{"compound": "Ca4Al2Ni8B3P3", "space_group": "C2/m, monoclinic", "method": "ML-r²SCAN", "absorptive part ε2 of the interband dielectric function averaged from 800 to 2500 nm": 30}
{"compound": "CaPt4AlGe2", "space_group": "R-3m, rhombohedral", "method": "ML-r²SCAN", "absorptive part ε2 of the interband dielectric function averaged from 800 to 2500 nm": 28}
{"compound": "RhGa6", "space_group": "R-3m, rhombohedral", "method": "ML-r²SCAN", "absorptive part ε2 of the interband dielectric function averaged from 800 to 2500 nm": 54}
{"compound": "Nb3MoMn2", "space_group": "P1, triclinic", "method": "ML-r²SCAN", "absorptive part ε2 of the interband dielectric function averaged from 800 to 2500 nm": 63}
{"compound": "YCu6Ge2", "space_group": "P4/mmm", "method": "ML-r²SCAN", "absorptive part ε2 of the interband dielectric function averaged from 800 to 2500 nm": 36}
{"compound": "MoPt6Bi2", "space_group": "P-3m1, trigonal", "method": "ML-r²SCAN", "absorptive part ε2 of the interband dielectric function averaged from 800 to 2500 nm": 50}
{"compound": "CaPtCuSi2", "space_group": "I-4m2, tetragonal", "method": "ML-r²SCAN", "absorptive part ε2 of the interband dielectric function averaged from 800 to 2500 nm": 28}
{"compound": "PbAgSn2O4", "space_group": "P2/m", "method": "ML-r2SCAN+rVV10", "absorptive part ε2 of the interband dielectric function averaged from 800 to 2500 nm": 3}
{"compound": "Sc2Co3VGe4", "space_group": "P-4m2", "method": "ML-r²SCAN", "absorptive part ε2 of the interband dielectric function averaged from 800 to 2500 nm": 31}
{"compound": "Li2FeN2", "space_group": "Ibam, orthorhombic", "method": "ML-r²SCAN", "absorptive part ε2 of the interband dielectric function averaged from 800 to 2500 nm": 9}
{"compound": "Mg14ZrPd", "space_group": "R3m, rhombohedral", "method": "ML-r²SCAN", "absorptive part ε2 of the interband dielectric function averaged from 800 to 2500 nm": 68}
{"compound": "La2Y6Ga3Sn9Pd18", "space_group": "C2/m", "method": "ML-r²SCAN", "absorptive part ε2 of the interband dielectric function averaged from 800 to 2500 nm": 35}
{"compound": "ZnHfSnO3", "space_group": "Pmma, orthorhombic", "method": "ML-r2SCAN+rVV10", "absorptive part ε2 of the interband dielectric function averaged from 800 to 2500 nm": 6}
{"compound": "Ca2Ag2Zn3", "space_group": "C2/m", "method": "ML-r²SCAN", "absorptive part ε2 of the interband dielectric function averaged from 800 to 2500 nm": 41}
{"compound": "LiSn4Se6S2", "space_group": "R3m, rhombohedral", "method": "ML-r2SCAN+rVV10", "absorptive part ε2 of the interband dielectric function averaged from 800 to 2500 nm": 1}
{"compound": "BaHfAg4", "space_group": "Pmma, orthorhombic", "method": "ML-r²SCAN", "absorptive part ε2 of the interband dielectric function averaged from 800 to 2500 nm": 32}
{"compound": "Cu2Au7", "space_group": "P-31m, trigonal", "method": "ML-r²SCAN", "absorptive part ε2 of the interband dielectric function averaged from 800 to 2500 nm": 10}
{"compound": "SrLaPt2Ga2", "space_group": "P-3m1, trigonal", "method": "ML-r²SCAN", "absorptive part ε2 of the interband dielectric function averaged from 800 to 2500 nm": 30}
{"compound": "La8Zn16InAg12Rh3", "space_group": "P4mm, tetragonal", "method": "ML-r²SCAN", "absorptive part ε2 of the interband dielectric function averaged from 800 to 2500 nm": 49}
{"compound": "Nb3In28Ag26Pt7", "space_group": "Amm2, orthorhombic", "method": "ML-r²SCAN", "absorptive part ε2 of the interband dielectric function averaged from 800 to 2500 nm": 61}
{"compound": "Y2ZnBi4", "space_group": "P-4m2, tetragonal", "method": "ML-r2SCAN+rVV10", "absorptive part ε2 of the interband dielectric function averaged from 800 to 2500 nm": 18}
{"compound": "Y9Si2Sn6As4", "space_group": "Pm, monoclinic", "method": "ML-r²SCAN", "absorptive part ε2 of the interband dielectric function averaged from 800 to 2500 nm": 22}
{"compound": "YbAu5In2", "space_group": "Immm", "method": "ML-r²SCAN", "absorptive part ε2 of the interband dielectric function averaged from 800 to 2500 nm": 55}
{"compound": "Ca2MgIr2Al", "space_group": "Ibam, orthorhombic", "method": "ML-r²SCAN", "absorptive part ε2 of the interband dielectric function averaged from 800 to 2500 nm": 34}